ML-r2SCAN+rVV10 predicts that RaGdCuSe3 in #121 has a CB1–CB2 separation within the CBM spin channel of 0.35 eV. ML-r2SCAN predicts that triclinic CoSi$_{6}$NiAs$_{4}$ in P1 has a P-wave velocity V$_{P}$ of 6.56 km/s. ML-r2SCAN predicts that Y2CuSi3Rh4 in P-4m2 has a minimum unscreened plasma energy over polarizations of 3.09 eV. ML-r2SCAN predicts that tetragonal Y$_{2}$FeIr$_{2}$Ru$_{3}$C$_{2}$ in P4/mmm has a v$_{t}$ of 3.16 km/s. ML-r2SCAN+U gives monoclinic Nd$_{2}$CoSnO$_{6}$ in C2/m (remark: 4f levels left out) an estimated E$_{g}$^dir of 3.31 eV. ML-r2SCAN predicts that OsPS in P21/c (at 300 K) has an anharmonic linewidth/frequency (heat-capacity-weighted, %) of 0.23. ML-r2SCAN+U and HSE06 predicts that cubic barium uranate(IV) in Pm$\bar{3}$m has an infrared intensity I$_{IR}$ of the strongest IR-active phonon of 3060 km/mol. ML-r2SCAN shifted to the HSE06 gap predicts that tetragonal Li$_{2}$SrPu$_{2}$O$_{7}$ in I4/mmm has a real part of the refractive index at 589 nm with the electric field perpendicular to c of 2.21. ML-r2SCAN predicts that hexagonal lanthanum dialuminide in P6/mmm has a smallest intraband plasma frequency of 3.36 eV. ML-r2SCAN gives orthorhombic Co$_{3}$Zn in Pmm2 a hydrostatic bulk modulus of 182 GPa. ML-r2SCAN+rVV10 gives rhombohedral Ca$_{6}$Te$_{3}$H$_{2}$C$_{2}$N$_{3}$ in R$\bar{3}$c a vibrational free energy at 200 K of 59.9 meV per atom. ML-r2SCAN+rVV10 with HSE06 band edges gives N on Te's site in Zr2TeO3 in C2/m (in the growth that favours it most) (remark: further charges may be stable) a formation energy (charge 0, Fermi level at VBM) of 1.82 eV.